# Values estimated by a neural network for known or invented materials

We ran ML-r²SCAN on a neutral gold vacancy (VAu) in Y21Co2AuS28 (space group Cc, No. 9) (in the gold-rich limit) and found that its ΔEf is 0.22 eV.